Surrogate-model predictions

ML-predicted r²SCAN+rVV10 gives gold(100)/zinc germanium phosphide (100) (remark: this method failed a lab check: work of separation) a work of interfacial separation of 1.74 J/m².
ML-predicted r²SCAN+rVV10 gives LaPd3(100)/platinum digermanide (110) a work of interfacial separation of 3.18 J/m².
ML-predicted r²SCAN+rVV10 gives calcium fluoride (111)/copper selenophosphate (010) a work of interfacial separation of 0.32 J/m².
ML-predicted r²SCAN+rVV10 gives Ta5B6(010)/zinc tin antimonide (100) (remark: this method failed a lab check: work of separation) a work of interfacial separation of 1.87 J/m².
ML-predicted r²SCAN+rVV10 gives gold(100)/dicalcium silicate (100) (remark: this method failed a lab check: work of separation) a work of interfacial separation of 0.73 J/m².
ML-predicted r²SCAN+rVV10 gives VNi3(001)/pentatantalum trisilicide (110) a work of interfacial separation of 5.08 J/m².
ML-predicted r²SCAN+rVV10 gives F-43m AgI(110) on P-4m2 HgCdTe2(100) [zincblende (110)] a work of interfacial separation of 0.56 J/m².
ML-predicted r²SCAN+rVV10 predicts that Cmc21 Rb2S3(010) on I41/a CaWO4(001) has a work of interfacial separation of 0.52 J/m².
ML-predicted r²SCAN+rVV10 predicts that yttrium antimonide (100)/lead(100) has a work of interfacial separation of 0.71 J/m².
ML-predicted r²SCAN+rVV10 predicts that P63/mmc Mg(0001) on R-3m KLaTe2(10-11) (remark: this method failed a lab check: work of separation) has a work of interfacial separation of 0.35 J/m².
ML-predicted r²SCAN+rVV10 predicts that hafnium nitride (100)/rubidium iodide (100) (remark: this method failed a lab check: work of separation) has a work of interfacial separation of 0.43 J/m².
ML-predicted r²SCAN+rVV10 gives P-3m1 SrZn2P2(0001) on R-3m RbHoS2(0001) a work of interfacial separation of 0.24 J/m².